Approximate values from a learned model for real and hypothetical materials

| Crystal | Symmetry | System | Theory | Remark | Result |
|---|---|---|---|---|---|
| bilayer of ZrSeS | - | - | ML-r2SCAN+rVV10 | this method failed a lab check | interlayer separation energy 0.28 J m⁻² |
| LiBa₁₂Co₆ | Im3̄, cubic | - | ML-r2SCAN | - | formation energy per atom 0.2 eV per atom |
| Si4B2Pt11 | P-3 | (0001) surface | ML-PBEsol | - | surface energy 1.6 J m⁻² |
| GaAlI₄(120) slab | Pna2₁, orthorhombic | - | ML-r2SCAN+rVV10 | - | ionization potential 6.2 eV |